* 1L-MoSSe (S side down) supported on Rh(111): ML-r²SCAN+rVV10 unrelaxed work of separation 1.65 J/m²